At the ML model of a dielectric-dependent hybrid+SOC level, LaScO3/Ba0.5Ca0.5HfO3 (substrate: PrScO3(001)) (remark: this method failed a lab check) shows a barrier height for holes going from LaScO3 to Ba0.5Ca0.5HfO3 of 0.56 eV.
According to an ML model of a dielectric-dependent hybrid+SOC, K0.5Ag0.5TaO3/PbTiO3 (substrate: PbZr0.5Hf0.5O3(001)) (remark: this method failed a lab check) has a barrier height for holes going from K0.5Ag0.5TaO3 to PbTiO3 of -0.71 eV.
At the ML model of a dielectric-dependent hybrid+SOC level, Sr0.5Pb0.5TiO3/YInO3 (substrate: Ba0.5Pb0.5Hf0.75Sn0.25O3(001)) (remark: this method failed a lab check) shows a barrier height for holes going from Sr0.5Pb0.5TiO3 to YInO3 of 0.82 eV.
According to an ML model of a dielectric-dependent hybrid+SOC, Ba0.5Pb0.5ZrO3/Ba0.5Sr0.5Zr0.75Sn0.25O3 on PrScO3(001) (remark: this method failed a lab check) has a barrier height for holes going from Ba0.5Pb0.5ZrO3 to Ba0.5Sr0.5Zr0.75Sn0.25O3 of 1.16 eV.
According to an ML model of a dielectric-dependent hybrid+SOC, β-Al0.75Ga1.25O3/β-Al1.5In0.25Ga0.25O3 (substrate: β-Al0.25Ga1.75O3(010)) (remark: this method failed a lab check) has a barrier height for holes going from β-Al0.75Ga1.25O3 to β-Al1.5In0.25Ga0.25O3 of 0.22 eV.
According to an ML model of a dielectric-dependent hybrid+SOC, β-Al1.5Ga0.5O3/β-AlGaO3 (substrate: β-Al0.5Ga1.5O3(−201)) (remark: this method failed a lab check) has a barrier height for holes going from β-Al1.5Ga0.5O3 to β-AlGaO3 of -0.18 eV.
According to an ML model of a dielectric-dependent hybrid+SOC, BaTiO3/LaAl0.5Y0.5O3 (substrate: SrTiO3(001)) (remark: this method failed a lab check) has a barrier height for holes going from BaTiO3 to LaAl0.5Y0.5O3 of 0.42 eV.
According to an ML model of a dielectric-dependent hybrid+SOC, β-Al0.5Ga1.5O3/β-Al0.5In0.25Ga1.25O3 (substrate: β-Al0.75In0.25GaO3(001)) (remark: this method failed a lab check) has a barrier height for holes going from β-Al0.5Ga1.5O3 to β-Al0.5In0.25Ga1.25O3 of -0.04 eV.
At the ML model of a dielectric-dependent hybrid+SOC level, LaAl0.75Sc0.25O3/Sr0.5Ca0.5Hf0.25Sn0.75O3 (substrate: AgTa0.75Nb0.25O3(001)) (remark: this method failed a lab check) shows a barrier height for holes going from LaAl0.75Sc0.25O3 to Sr0.5Ca0.5Hf0.25Sn0.75O3 of 0.74 eV.
At the ML model of a dielectric-dependent hybrid+SOC level, BaTiO3/Sr0.5Ca0.5Hf0.25Sn0.75O3 (substrate: LaScO3(001)) (remark: this method failed a lab check) shows a barrier height for holes going from BaTiO3 to Sr0.5Ca0.5Hf0.25Sn0.75O3 of 1.02 eV.
At the ML model of a dielectric-dependent hybrid+SOC level, SrSnO3/LaScO3 on NaTa0.25Sb0.75O3(001) (remark: this method failed a lab check) shows a barrier height for holes going from SrSnO3 to LaScO3 of -0.89 eV.
At the ML model of a dielectric-dependent hybrid+SOC level, β-AlGaO3/β-Al0.75Ga1.25O3 (substrate: β-Al0.25In0.25Ga1.5O3(001)) (remark: this method failed a lab check) shows a barrier height for holes going from β-AlGaO3 to β-Al0.75Ga1.25O3 of -0.05 eV.